Rough figures, taken from calculations and perturbed at random

monoclinic HfO2 in P21/c, complex of a single Sn atom replacing Hf and a single Cu interstitial at nearest-neighbour separation
functional: approximate HSE06
reaction energy gain for Sn_Hf(0) + Cu_i(+3) → Sn_Hf–Cu_i(+3): -0.16 eV